1. SrGeO3/KNbO3 heterostructure, pseudomorphic on SrTiO3(001): an ML model of a dielectric-dependent hybrid+SOC (remark: this method failed a lab check) conduction-band offset (KNbO3 minus SrGeO3) 0.59 eV